Learned estimates of DFT results for materials that may not exist.

[ML-r²SCAN+rVV10] Cs2NaGaF6 (R-3m): bulk modulus B0 = 44.4 GPa
[ML-r²SCAN+rVV10] melt-quenched amorphous HfO2-BaO (molar ratio 56:44) (remark: a learned potential made the glass): ρ = 7.21 g/cm3